Estimated by a model fitted to DFT

## L21 Co₂FeAl (100) grown on cubic SrPd₂ (110)
ML-estimated r2SCAN+rVV10 results
work of interfacial separation: 2.71 J m-2

## α-GaGeTe (0001) grown on orthorhombic CsS (010)
ML-estimated r2SCAN+rVV10 results
work of interfacial separation: 0.2 J m-2

## P-3m1 SrMg2N2(0001) on Fm-3m LiI(111)
ML-estimated r2SCAN+rVV10 results
work of interfacial separation: 0.61 J m-2

## I4/mmm TiAl3(001) on Pnma SrZrO3(010)
ML-estimated r2SCAN+rVV10 results
remark: this method failed a lab check: work of separation
work of interfacial separation: 1.68 J m-2

## C15 YRh₂ (110) grown on tetragonal NbAs (001)
ML-estimated r2SCAN+rVV10 results
work of interfacial separation: 4.18 J m-2

## Rh (111) in contact with BiOCl (001)
ML-estimated r2SCAN+rVV10 results
remark: this method failed a lab check: a work of adhesion's change between two substrates
work of separation (WoS): 0.58 J m-2

## trigonal CaZn₂P₂ (0001) grown on rock-salt LiF (100)
ML-estimated r2SCAN+rVV10 results
work of interfacial separation: 0.41 J m-2

## tetragonal V₃B₂ (201) grown on orthorhombic LaYO₃ (100)
ML-estimated r2SCAN+rVV10 results
remark: this method failed a lab check: work of separation
work of interfacial separation: 2.36 J m-2

## hexagonal Tm (101̄0) grown on monoclinic HfTe₃ (001)
ML-estimated r2SCAN+rVV10 results
work of interfacial separation: 2.14 J m-2

## γ′-Cu₃Al (100) grown on hexagonal Sr (101̄0)
ML-estimated r2SCAN+rVV10 results
work of interfacial separation: 1.82 J m-2

## hexagonal VP (101̄0) grown on defect chalcopyrite ZnAl₂Te₄ (100)
ML-estimated r2SCAN+rVV10 results
remark: this method failed a lab check: work of separation
work of interfacial separation: 0.69 J m-2

## hexagonal ZrNi₃ (101̄0) grown on η′-Cu₆Sn₅ (110)
ML-estimated r2SCAN+rVV10 results
work of interfacial separation: 3.32 J m-2

## body-centered tetragonal In (101) grown on rhombohedral AgScO₂ (0001)
ML-estimated r2SCAN+rVV10 results
remark: this method failed a lab check: work of separation
work of interfacial separation: 2.31 J m-2

## tetragonal TiAl (101) grown on spinel ZnCr₂O₄ (111)
ML-estimated r2SCAN+rVV10 results
remark: this method failed a lab check: work of separation
work of interfacial separation: 2.85 J m-2

## P213 FeSi(110) on P21/c Ba2TiO4(10-1)
ML-estimated r2SCAN+rVV10 results
work of interfacial separation: 1.46 J m-2

## rhombohedral PdCoO₂ (0001) grown on TiO₂ (100) [P4₂/mnm]
ML-estimated r2SCAN+rVV10 results
remark: this method failed a lab check: work of separation
work of interfacial separation: 1.73 J m-2

## tetragonal Zr₃Si (110) grown on orthorhombic LaGaO₃ (100)
ML-estimated r2SCAN+rVV10 results
remark: this method failed a lab check: work of separation
work of interfacial separation: 3.41 J m-2

## orthorhombic W₂C (010) grown on rhombohedral B (011̄2)
ML-estimated r2SCAN+rVV10 results
remark: this method failed a lab check: work of separation
work of interfacial separation: 4.73 J m-2

## I4/mmm Pa(101) on P63/mmc Mg(10-10)
ML-estimated r2SCAN+rVV10 results
work of interfacial separation: 2.08 J m-2

## orthorhombic PtSi (100) grown on α-Li₃N (101̄0)
ML-estimated r2SCAN+rVV10 results
remark: this method failed a lab check: work of separation
work of interfacial separation: 2.49 J m-2

## tetragonal ThOS (001) grown on orthorhombic Au₂O₃ (110)
ML-estimated r2SCAN+rVV10 results
work of interfacial separation: 2.5 J m-2

## cubic TiRu (100) grown on hexagonal SrAgP (101̄0)
ML-estimated r2SCAN+rVV10 results
remark: this method failed a lab check: work of separation
work of interfacial separation: 1.64 J m-2

## tetragonal Mo₅Ge₃ (100) grown on tetragonal ZrO₂ (001)
ML-estimated r2SCAN+rVV10 results
remark: this method failed a lab check: work of separation
work of interfacial separation: 1.52 J m-2

## hexagonal YCu₅ (0001) grown on γ′-Cu₃Al (021)
ML-estimated r2SCAN+rVV10 results
work of interfacial separation: 3.38 J m-2